## Cs(O2)2 [P-1]
ML-HSE06 results
estimated band gap: 1.75 eV